Estimated by a model fitted to DFT

| Compound | Functional | Remark | Work of interfacial separation [J/m^2] |
|---|---|---|---|
| dysprosium dihydride (111) on a gallium phosphide (110) substrate | ML-predicted r²SCAN+rVV10 | this method failed a lab check: work of separation | 1.41 |
| rhenium (10-11) on a trititanium aluminide (0001) substrate | ML-predicted r²SCAN+rVV10 | - | 5.76 |